Estimated by a model fitted to DFT

Crystal; Method; Remark; Ideal work of separation [J/m2]
4H-CdBr₂(0001) on an orthorhombic BaI₂(001) substrate; estimated r2SCAN+rVV10; -; 0.2
A15 Cr₃Si(111) on a trigonal TiSe₂(0001) substrate; estimated r2SCAN+rVV10; -; 2.3
TaN(10-10) [P-62m] on a cubic PrB₆(111) substrate; estimated r2SCAN+rVV10; -; 3.3
α-NaFeO2-type KBiS₂(10-14) on a loellingite FeAs₂(101) substrate; estimated r2SCAN+rVV10; -; 1
cubic PrH₂(110) on a β-ZrMo₂O₈(001) substrate; estimated r2SCAN+rVV10; this method failed a lab check: work of separation; 1.9
P3221 CaIr2P2(0001) on I41/amd LuPO4(100); estimated r2SCAN+rVV10; -; 1
α-Co₂Si(100) on a body-centered cubic K(110) substrate; estimated r2SCAN+rVV10; -; 1.2
Pt₃Sn(111)/Pd₂Si(11−21) stack; estimated r2SCAN+rVV10; this method has passed no lab check, and failed one on pairs that react; 3